Surrogate-model predictions

- CuPd(110)/TiO2-terminated SrTiO3(001) interface: estimated r²SCAN+rVV10 (remark: this method failed a lab check: a work of adhesion's change between two substrates) work of separation W_sep 1.33 J/m2